README: all listed values are machine-learned estimates of what the stated method would give and should not be cited as calculations or measurements. Some random noise has been added.

As for Au on In's site next to interstitial Na in bixbyite In2O3 (Ia-3), the binding energy (positive if they attract) (between neutral defects) with ML-predicted HSE06 comes out at 2.0 eV.
Within ML-predicted r2SCAN, the relaxed interfacial work of separation for the RuAl(110)/WC-ended W2C(110) interface with magnesium at a dose of 8.8e14 cm^-2 (remark: not checked against measurements) comes to 2.3 J m-2.
In the ML-predicted r2SCAN+rVV10 description of Al(111) on Nb-ended NbB2(0001) with chlorine at 2/3 monolayer coverage where the two meet (remark: this method has passed no lab check, and failed one on pairs that react), the relaxed work of separation is 0.5 J m-2.
The entry for a complex of one vacancy and one Si on adjoining lattice sites in germanium with one aluminum atom in an interstitial position attached records the ML-predicted HSE06 neutral-interstitial binding energy as 6.0 eV.
For reference, the ML-predicted HSE06 trapping energy (energy released when the neutral cluster binds one more neutral interstitial) for the complex formed when a single lithium interstitial joins a monovacancy with two B substituted in its first shell in diamond-cubic Ge (Fd-3m) is about 2.36 eV.
Next is Co(0001) deposited over chlorine impurities at 1.3e15 cm⁻² on Si2N2O(110) (remark: this method failed its lab check), where ML-predicted r2SCAN+rVV10 puts the relaxed adhesion energy (work per area to split the interface, minimized over which surface keeps the impurity) at 1.10 J m-2.
In the ML-predicted r2SCAN+rVV10 description of the Ru(0001)/β-silicon nitride-type Si3N4(10-10) boundary decorated with 9.1 fluorine atoms per square nanometre (remark: this method failed its lab check), the interfacial work of separation (both surfaces relaxed, impurity retained by the one that binds it more strongly) is about 1.6 J m-2.
The entry for the Mo–B complex (Mo_i–B_i) in rhombohedral AlLaO3 records the ML-predicted HSE06 complex binding energy (neutral pair from neutral constituents, > 0 is attractive) as 2.19 eV.
Modelling vanadium at the Ge position next to the Ru interstitial in zinc-blende SiGe (an ordered alloy) with ML-predicted HSE06, one finds that the binding energy (positive if they attract) (between neutral defects) is 1.51 eV.
Density functional theory with ML-predicted r2SCAN puts the interfacial segregation energy for hydrogen at an interstitial site at the interface of Ti3Rh5 on Si(111) (remark: an idealized interface) at about -0.5 eV.
As for the Zr(0001)-on-Hf-ended HfB2(0001) interface carrying magnesium at a coverage of 0.14 ML (remark: this method has passed no lab check, and failed one on pairs that react), the relaxed adhesion energy (work per area to split the interface, minimized over which surface keeps the impurity) with ML-predicted r2SCAN+rVV10 comes out at 3.36 J m-2.
With ML-predicted r2SCAN, the relaxed interfacial work of separation for YF3(001) covered first with a sheet density of 5.7e14 fluorine atoms per cm² and then with Sn(100) (remark: not checked against measurements) is about 0.9 J m-2.
If you need the E_bind (neutral defects, positive if bound) for a vacancy of O next to Re on La's site in hexagonal La2O3 (P-3m1), ML-predicted HSE06 gives 0.99 eV.
In the ML-predicted HSE06 description of Ni at a substitutional site adjacent to interstitial C in diamond cubic silicon (Fd-3m, No. 227), the E_bind for neutral defects (energy cost of separating the pair) is 2.26 eV.
